Within ML-r2SCAN, Ca5RhIn4 (P4/mmm) is found to have an estimated E_gap of 0.00 eV.
NaMnCrO4 (Imma) was studied in ML-r2SCAN+U, where its estimated E_gap equals 1.38 eV.
Within ML-PBEsol, Zn2Mn3In (P63/mmc) is found to have an estimated E_gap of 0.00 eV.
Within ML-r2SCAN+rVV10, Sr2SnBiP (P21/m) is found to have an estimated E_gap of 0.33 eV.
Ag2SiSe3 (Cc) was studied in ML-r2SCAN+rVV10, where its estimated E_gap equals 1.08 eV.
Within ML-r2SCAN, Ag2MgCl5 (Pm) is found to have an estimated E_gap of 0.00 eV.
NbSb31O48 (P1) was studied in ML-r2SCAN, where its estimated E_gap equals 1.11 eV.
In6Sn2Ge3Pt4Rh25 (F-43m) was studied in ML-r2SCAN, where its estimated E_gap equals 0.00 eV.
SnNb3O8 (Pmmm) was studied in ML-r2SCAN, where its estimated E_gap equals 0.00 eV.
Ba3La5YBi5 (P-4m2) was studied in ML-r2SCAN+rVV10, where its estimated E_gap equals 0.00 eV.
Within ML-r2SCAN, CsLuO2 (R-3m) is found to have an estimated E_gap of 3.13 eV.
Within ML-r2SCAN, KRh(TeO4)2 (C2/m) is found to have an estimated E_gap of 0.96 eV.
Bi2Ni2Se5 (P-1) was studied in ML-r2SCAN+rVV10, where its estimated E_gap equals 0.07 eV.
Within ML-r2SCAN+rVV10, RuSiO5 (C2/c) is found to have an estimated E_gap of 0.30 eV.
niobium monohydride (NbH) (Cccm) was studied in ML-r2SCAN, where its estimated E_gap equals 0.00 eV.
Within ML-r2SCAN, ZnFe2Co6Ir3Pt3 (Fmm2) is found to have an estimated E_gap of 0.00 eV.
Within ML-MS2, V4W4Mo (I4/mmm) is found to have an estimated E_gap of 0.00 eV.
K9Tl3Fe8Hg4F36 (Pm) was studied in ML-r2SCAN, where its estimated E_gap equals 0.04 eV.
Within ML-r2SCAN, Ir2PtH2 (I4/mmm) is found to have an estimated E_gap of 0.00 eV.
Within ML-r2SCAN, Y3Cu4Si2 (C2/m) is found to have an estimated E_gap of 0.00 eV.
Within ML-r2SCANh, Ag7CuCd4Si4S16 (I-4) is found to have an estimated E_gap of 2.03 eV.
Zn2MnRuP2 (Cmmm) was studied in ML-r2SCAN, where its estimated E_gap equals 0.00 eV.
Within ML-r2SCAN+rVV10, GaSnBi2 (I-4m2) is found to have an estimated E_gap of 0.00 eV.
Al7Te10 (C2/m) was studied in ML-r2SCAN, where its estimated E_gap equals 1.39 eV.